Machine-learning estimates, not calculations

TaB(010) (Cmcm)/CuAlS₂(110) (I4̄2d) | surrogate r2SCAN+rVV10 (remark: this method failed a lab check: work of separation) | work of separation: 2.5 J m⁻²
Pm-3m RuAl(100) on R-3m KErS2(0001) | surrogate r2SCAN+rVV10 (remark: this method failed a lab check: work of separation) | work of separation: 0.6 J m⁻²
TiSi₂(010) (Cmcm)/Ho(101̄0) (P6₃/mmc) | surrogate r2SCAN+rVV10 | work of separation: 3.6 J m⁻²
Cs₂SnCl₆(110) (Fm3̄m)/Rb₂HgO₂(001) (I4/mmm) | surrogate r2SCAN+rVV10 | work of separation: 0.1 J m⁻²